Crystal	Space group	Functional	Result
Ag1 F2 H1	Pnnm, orthorhombic	ML-r2SCAN	electron mass (along c) 0.54 m_e
Ba1 Ge1 Sr1	Pnma, orthorhombic	ML-r²SCAN shifted to the HSE06 gap	onset of direct absorption at 1 per μm 0.59 eV